Learned estimates of DFT results for possibly hypothetical materials (not calculations)

We ran ML-r2SCAN on NdPd2Ge2 (space group I4/mmm, No. 139) and found that its enthalpy of formation is -0.88 eV atom⁻¹.
We ran ML-r2SCAN on a dilute Cu solute in Mo and found that its E_sol relative to the pure solute element is 1.12 eV.
We ran ML-r2SCAN+rVV10 with HSE06 band edges on the CaTe(100) [Fm-3m]/Cr2O3(01-12) [R-3c] heterointerface and found that its barrier height for holes going from CaTe to Cr2O3 is 2.28 eV.
When the interface between amorphous SiZnO3 and GaN is calculated with ML-r2SCAN with hybrid band edges (remark: a learned potential made the glass; this method failed a lab check), the conduction band offset (SiZnO3 minus GaN) is 1.89 eV.
When a vacancy on the barium sublattice in Ba5Ag2As2S (space group Pm, No. 6) is calculated with ML-r2SCAN+rVV10 with HSE06 band edges (remark: further charges may be stable), the transition level ε(0/-1) measured from the VBM is 0.10 eV.
When CaLa3As4 (space group Pm-3m, No. 221) is calculated with ML-r2SCAN+rVV10, the plasma energy ħω_p is 2.84 eV.
When Sc8Zn6Fe2Si6Sn (space group P4/mmm, No. 123) is calculated with ML-r2SCAN, the incompressibility is 97 GPa.
When a-Sn0.64Ga0.17In0.13Ta0.06O1.88 is calculated with ML-r2SCAN+rVV10 (remark: a learned potential made the glass), the material density is 6.57 g/cm3.
When Na3C2As (space group P-3m1, No. 164) is calculated with ML-PBEsol, the intrinsic resistivity at 300 K is 34.2 μΩ cm.
We ran ML-r2SCAN+rVV10 on BL CaBr2O4 (remark: this method failed a lab check) and found that its separation energy per unit area is 0.364 J/m².
When an YSb contact on InGaP2(001) is calculated with ML-r2SCAN, the specific interface energy γ_i is -0.01 J/m².
When a (10-1) slab of Mn2Cu3Au4 (space group C2/m, No. 12) is calculated with ML-r2SCAN, the work function Φ is 4.53 eV.
When amorphous As16Te57Se27 is calculated with ML-r2SCAN+D3 (remark: a learned potential made the glass), the ΔE_f is 0.08 eV atom⁻¹.
We ran ML-r2SCAN+rVV10 with HSE06 band edges on TbZn(110) [Pm-3m] on an InSe(0001) [P6_3/mmc] substrate (remark: this method failed a lab check; 4f levels left out) and found that its barrier height Φ_Bn is 0.62 eV.
When Fd-3m Si(110) on Pm-3m KTaO3(110) is calculated with ML-r2SCAN+rVV10 (remark: this method failed a lab check), the work of separation per unit area is 1.70 J/m².
When a MgAl2O4(110) [Fd-3m]/ScVO4(100) [I4_1/amd] junction is calculated with ML-r2SCAN+rVV10 (remark: this method failed a lab check), the work of separation per unit area is 1.89 J/m².
When a (10-1) slab of Ni3FeGeO6 (space group C2, No. 5) is calculated with ML-r2SCAN, the surface formation energy is 1.05 J/m².
When YRh2 on GaP(110) is calculated with ML-r2SCAN, the specific interface energy γ_i is 0.03 J/m².
When Bi2MnRuO8 (space group Cmmm, No. 65) is calculated with ML-r2SCAN+U, the incompressibility is 164 GPa.
We ran ML-r2SCAN+rVV10 on a Cs2O(0001) [R-3m]/ZnSe(110) [F-43m] junction (remark: this method failed a lab check) and found that its work of separation per unit area is 0.28 J/m².
When a neutral Pd vacancy in PdCr (space group Pm-3m) (Pd-rich) is calculated with ML-r2SCAN, the ΔE_f is 1.83 eV.
When YBe3P3 (space group C2, No. 5) is calculated with ML-r2SCAN, the enthalpy of formation is -0.71 eV atom⁻¹.
We ran ML-r2SCAN+rVV10 on amorphous ScSiWOx (Sc:Si:W = 62:23:15) (remark: a learned potential made the glass) and found that its energy of formation is -3.29 eV atom⁻¹.
When AuIn2 on Ge(110) is calculated with ML-r2SCAN, the specific interface energy γ_i is 0.75 J/m².
When the SrBi2O4(100) [C2/m]/InGaO3(0001) [P6_3/mmc] heterointerface, lattice match 2 is calculated with ML-r2SCAN+rVV10 with HSE06 band edges, the barrier height for holes going from SrBi2O4 to InGaO3 is 1.79 eV.
When CuHg2I (space group P2_1/c, No. 14) is calculated with ML-r2SCAN+rVV10, the effective mass of holes is 0.60 m0.
When KRb7Au8O16 (space group C2/m) is calculated with ML-PBE0, the low-frequency dielectric constant is 6.9.
We ran ML-r2SCAN+rVV10 with HSE06 band edges on ZrRu(110) [Pm-3m] on a CaMg2As2(0001) [P-3m1] substrate (remark: this method failed a lab check) and found that its barrier height Φ_Bn is 0.52 eV.
We ran ML-r2SCAN on a (0001) slab of Sc3BiPN (space group P6_3/mmc, No. 194) and found that its work function Φ is 4.85 eV.
We ran ML-HSE06 on amorphous silicon titanium oxynitride (Ti/(Si+Ti) = 0.5, N/(N+O) = 0.4) (remark: a learned potential made the glass) and found that its predicted E_gap (incl. tail states) is 2.85 eV.
We ran ML-r2SCAN on Cd3Mo on amorphous ZrO2 (remark: a learned potential made the glass) and found that its work of separation W_sep without relaxation is 0.68 J/m².
When an In0.3125Al0.1875Ga0.5N/AlxGa1−xN (x = 0.125) heterostructure, pseudomorphic on GaN(0001) is calculated with ML-HSE06+SOC (remark: this method failed a lab check), the barrier height for holes going from In0.3125Al0.1875Ga0.5N to Al0.125Ga0.875N is 0.32 eV.